Crystal & Space group & Theory & Mean electron effective mass [electron masses] \\
\hline
C4Ge2O14PbSn & I-4, No. 82 & ML-r2SCAN & 1.90 \\